1. Sn₂SrF₆ (space group P4₁2₁2): ML-r²SCAN and HSE06 ion-clamped dielectric constant 2.71
2. Zn₃SSe₂ (space group Pc): ML-r²SCAN ion-clamped dielectric constant (r²SCAN) 6.05
3. Rh₃AlLi₄O₈ (space group R-3m): ML-r²SCAN ion-clamped dielectric constant 5.38
4. InZn₂CuS₄ (space group Pmn2₁): ML-r²SCAN ion-clamped dielectric constant 6.49
5. indium(II) chloride (space group Pnna): ML-r²SCAN and r²SCAN+rVV10 ion-clamped dielectric constant 3.55
6. ZrMgTeO₆ (space group C2): ML-r²SCAN ion-clamped dielectric constant 3.81
7. C4H8MnCl2O6 (space group C2/c): ML-r²SCAN+U+rVV10 and HSE06 ion-clamped dielectric constant 2.50
8. Cd₇Se₆S (space group R3m): ML-r²SCAN ion-clamped dielectric constant (r²SCAN) 6.38